1. La8NiAl2 in C2/m: ML-r2SCAN meta-GGA modulus of the electron spin polarization P(E_F) 1.9 %
2. La2Sn2O7 in Fd-3m: ML-r2SCAN meta-GGA atomisation energy per atom 5.96 eV atom⁻¹